Output of a DFT surrogate (not simulated directly)

compound; space group; system; theory; remark; result
ZnBe4S5; Cmc2_1, No. 36; -; ML-r2SCAN, without spin-orbit coupling, over all directions; -; electron effective mass 0.51 electron masses
Pd2SnSi; Pmn2_1, No. 31; Pd and Si on each other's sites, charge: 0; ML-r²SCAN; -; energy to exchange two nearby atoms 1.52 eV
TiB on BP(110); -; -; ML-r2SCAN with HSE06 band edges; this method failed a lab check; electron barrier 1.27 eV
Ba2TaMo3O13; R3, No. 146; -; ML-GW (G₀W₀@r2SCAN); -; estimated band gap 1.95 eV
LuSc5WN8; Immm; -; ML-HSE06; -; estimated band gap 0.92 eV
Ca3V2O2S6; C2/m, No. 12; -; ML-r2SCAN, without spin-orbit coupling, over all directions; -; electron effective mass 2.45 electron masses
Zr(0001) in contact with CaSnO3(001); -; -; ML-r2SCAN+rVV10; this method failed a lab check; work of separation 4.37 J/m²
BiNi2Te2; P63/mmc; (11-20) surface; ML-r2SCAN+rVV10; -; work function 4.67 eV
Cs12Ca6Te5O14; Cm; Ca and Te on each other's sites, charge: 0; ML-r²SCAN; -; energy to exchange two nearby atoms 2.53 eV
Mg8V7IBr22; P-1, No. 2; -; ML-HSE06+D3; -; formation energy -1.42 eV per atom
Ba3Sr3CuTe2O11; Pmn2_1, No. 31; -; ML-r2SCAN+U; -; mean linear thermal expansion at 300 K 13.0 ppm/K
a-HfO2 with a SbTa metal gate, with 4.5 O/nm² at the interface; -; -; ML-r²SCAN; a learned potential made the glass; unrelaxed work of separation 2.09 J/m²
AgAl5S8; F-43m; Br on S's site; an ML model of the study of a defect (r2SCAN, against HSE06's band edges); further charges may be stable; defect's formation energy in mid-gap, under the growth that favours it 0.77 eV
AgPt3O2; R-3m, No. 166; -; ML-r2SCAN+U; -; bulk modulus 178 GPa
Mg2InSbN4; Pmn2_1, No. 31; O-on-N substitution; ML-r2SCAN with HSE06 band edges; further charges may be stable; transition level above valence band (0/-1) 2.44 eV
KCdAlP2; P2/m; -; ML-HSE06; -; estimated band gap 1.87 eV